Estimated by a model fitted to DFT

Crystal, Space group, System, Theory, Migration barrier [eV]
SiC, P63mc, "In migration by the vacancy mechanism, 4H, on Si's site, paired with a vacancy of Si, charge -1", ML-predicted r2SCAN meta-GGA, 4.79